## Mg3Ag4Zn4 [I4/mmm]
ML-r2SCAN meta-GGA results
formation energy: -0.09 eV/atom

## LaLuO₃/KNbO₃ heterojunction, (001) orientation, at the in-plane lattice constant of BaSn₀.₂₅Ti₀.₇₅O₃
an ML model of a dielectric-dependent hybrid with spin–orbit coupling results
remark: this method failed a lab check
electron barrier from the first layer into the second: -3.95 eV

## Sr₃AsN [Pm3̄m, #221]
ML-HSE06 with spin-orbit coupling results
predicted band gap: 1.06 eV

## a-P–La–O (27.95 at.% P, 0.86 at.% La and 71.18 at.% O)
ML-r2SCAN meta-GGA results
remark: a learned potential made the glass
static dielectric constant: 5.57

## NaCaSiSbO₆ [R3̄, #148]
ML-r2SCAN meta-GGA results
shear modulus: 59 GPa

## Nb₄SbAsP₂ [P6̄m2, #187]
ML-r2SCAN meta-GGA results
bulk modulus: 166 GPa

## TlAgAs₂S₆ (2L)
ML-r2SCAN+rVV10 results
remark: this method failed a lab check
work of separation: 0.291 J/m²

## Hg₃₂Be₆AgVSe₄₀ [P4̄, #81]
ML-r2SCAN+rVV10 results
formation energy: -0.32 eV/atom